Calculated results with some random noise added

approximate hybrid DFT (HSE06) gives C on Si's site next to interstitial Cu in diamond cubic Si (space group Fd-3m) (remark: the host may rearrange around C_Si–Cu_i(-1)) a binding energy (positive if they attract) (C_Si(0) + Cu_i(0) + e⁻ → C_Si–Cu_i(-1)) of 0.28 eV.
approximate hybrid DFT (HSE06) gives a defect pair of a vacant W site and Ta replacing W in 2H-WSe2 a transition level below conduction band (-1/-2) of 0.22 eV.
approximate hybrid DFT (HSE06) gives a defect pair of N replacing O and Ca replacing Al in alpha-Al2O3 (space group R-3c, no. 167) a transition level above valence band (0/-1) of 2.45 eV.
approximate hybrid DFT (HSE06) predicts that a defect pair of N replacing O and Mg replacing Hf in ordered Hf0.5Zr0.5O2 (space group Pc, no. 7) (chemically ordered alloy) (remark: the host may rearrange around N_O(+5); N_O(+5) may not be converged) has a binding energy (positive if they attract) (Mg_Hf(-2) + N_O(+5) → Mg_Hf–N_O(+3)) of 3.57 eV.
approximate hybrid DFT (HSE06) gives O on S's site next to interstitial H in 2H-MoS2 (space group P63/mmc) a binding energy (positive if they attract) (O_S(0) + H_i(+1) → O_S–H_i(+1)) of 0.5 eV.
approximate hybrid DFT (HSE06) gives a defect pair of a vacant O site and Zr replacing Ga in β-Ga2O3 (space group C2/m, no. 12) (remark: at or just beyond a band edge in HSE06) a transition level below conduction band (0/-1) of -0.65 eV.
approximate hybrid DFT (HSE06) gives a defect pair of a vacant O site and Ti replacing Mg in MgO (magnesium oxide) a transition level above valence band (+1/0) of 4.87 eV.
approximate hybrid DFT (HSE06) predicts that diffusion of O-site C via O vacancies in bixbyite Y2O3 (space group Ia-3, no. 206) (neutral) has a migration barrier (in all three dimensions) of 2.88 eV.
approximate DFT (r2SCAN) gives diffusion of interstitial O in Nb a migration barrier (in all three dimensions) of 0.65 eV.
approximate DFT (r2SCAN) gives Na migration by the interstitial mechanism in GaSb (space group F-43m) (zinc-blende, charge +1) a migration barrier (in all three dimensions) of 1.25 eV.
approximate hybrid DFT (HSE06) gives a defect pair of a vacant As site and Si replacing As in GaAs (gallium arsenide) (remark: v_As can rearrange into a lower defect) a binding energy (positive if they attract) (Fermi level at the conduction band's bottom) of -0.29 eV.
approximate DFT (r2SCAN) gives diffusion of interstitial Cl in ZnTe (zinc telluride) (+1 charge state) (remark: The final single points moved r2SCAN's barrier by -0.15 eV, so it depends on the k-points, or on which electronic state a run finds) a migration barrier (in all three dimensions) of 0.28 eV.
approximate DFT (r2SCAN) predicts that diffusion of interstitial Pt in ordered crystalline InGaZnO4 (space group P2/m, no. 10) (+2 charge state) has a migration barrier (along [0 1 0]) of 2.24 eV.
approximate hybrid DFT (HSE06) gives Mg on Si's site next to S on O's site in alpha-quartz SiO2 (space group P3221) a transition level above valence band (0/-1) of 3.67 eV.
approximate hybrid DFT (HSE06) predicts that a defect pair of a Si antisite on the N site and Al replacing Si in beta-Si3N4 (space group P6_3/m, no. 176) (remark: Al_Si–Si_N(+4) may not be converged) has a binding energy (positive if they attract) (Al_Si(0) + Si_N(+2) + 2 h⁺ → Al_Si–Si_N(+4)) of 3.54 eV.
approximate hybrid DFT (HSE06) gives a defect pair of a vacant O site and S replacing O in baddeleyite-type HfO2 (remark: a level of S_O–v_O may be missing) a binding energy (positive if they attract) (S_O(0) + v_O(+2) → S_O–v_O(+2)) of 1.66 eV.
approximate DFT (r2SCAN) predicts that diffusion of interstitial F in bixbyite Sc2O3 (space group Ia-3, no. 206) (-1 charge state) has a migration barrier (in all three dimensions) of 2.26 eV.
approximate hybrid DFT (HSE06) gives a defect pair of Cl replacing O and Al replacing Zn in ZnO (zinc oxide) a binding energy (positive if they attract) (between neutral defects) of -0.76 eV.
approximate hybrid DFT (HSE06) predicts that a divacancy (V2) in Ge (remark: v_Ge–v_Ge(0) may not be converged) has a binding energy (positive if they attract) (between neutral defects) of 1.28 eV.
approximate hybrid DFT (HSE06) gives a defect pair of H at an interstitial site and Mg replacing Al in rhombohedral LaAlO3 a binding energy (positive if they attract) (Mg_Al(0) + H_i(+1) → Mg_Al–H_i(+1)) of 0.38 eV.
approximate hybrid DFT (HSE06) gives Ta migration by the interstitial mechanism in BeO (space group P63mc) (wurtzite, charge +5) (remark: r2SCAN's barrier changed by +0.32 eV from the smaller supercell to the larger, so it may not be converged in the cell's size; In r2SCAN another form that isn't compact lies up to 0.2 eV below the one that the barrier counts from) a migration barrier (within the (0 0 1) plane) of 2.32 eV.
approximate hybrid DFT (HSE06) gives a defect pair of Be at an interstitial site and Al replacing Ga in GaN (gallium nitride) a binding energy (positive if they attract) (Fermi level at mid-gap) of 0.31 eV.
approximate DFT (r2SCAN) gives diffusion of interstitial He in Cu a migration barrier (in all three dimensions) of 0.26 eV.
approximate hybrid DFT (HSE06) gives Ag migration by the interstitial mechanism in AlAs (space group F-43m) (zinc-blende, charge +1) a migration barrier (in all three dimensions) of 0.48 eV.
approximate hybrid DFT (HSE06) predicts that a defect pair of a vacant N site and B replacing Al in AlN (aluminum nitride) (remark: B_Al–v_N can rearrange into a lower defect) has a binding energy (positive if they attract) (Fermi level at the valence band's top) of 1.66 eV.
approximate hybrid DFT (HSE06) predicts that a titanium–oxygen divacancy in anatase (TiO2) (remark: the host may rearrange around v_O–v_Ti(+2); a lower state of v_O–v_Ti(+2) may be missing; the host may rearrange around v_O–v_Ti(+1)) has a transition level above valence band (+2/+1) of 0.95 eV.
approximate hybrid DFT (HSE06) predicts that S on C's site next to Ti on Si's site in 4H-SiC (space group P63mc) has a transition level above valence band (+2/+1) of 1.79 eV.
approximate DFT (r2SCAN) predicts that Cr migration by the interstitial mechanism in SrTiO3 (space group I4/mcm) (tetragonal, charge +2, unpaired electrons: 4) (remark: The search reached its limit of time before it had tried every likely hop, so a lower path is likelier than usual; The lowest form's or the saddle's largest moves, in the smaller cell and then in HSE06, add up to over 0.8 Å, so HSE06's value is less sure) has a migration barrier (in all three dimensions) of 2 eV.
approximate hybrid DFT (HSE06) predicts that a defect pair of Si replacing B and Si replacing B in hexagonal BN has a binding energy (positive if they attract) (Si_B(0) + Si_B(+1) → Si_B–Si_B(+1)) of 0.58 eV.
approximate hybrid DFT (HSE06) gives interstitial H next to interstitial H in zinc-blende ZnS (space group F-43m) a binding energy (positive if they attract) (Fermi level at the valence band's top) of -0.67 eV.
approximate hybrid DFT (HSE06) gives Al on C's site next to Ge on C's site in C (space group Fd-3m) a transition level above valence band (0/-1) of 3.07 eV.
approximate hybrid DFT (HSE06) predicts that Mg on In's site next to a vacancy of O in bixbyite In2O3 (space group Ia-3) has a binding energy (positive if they attract) (Mg_In(-1) + v_O(+2) → Mg_In–v_O(+1)) of 1 eV.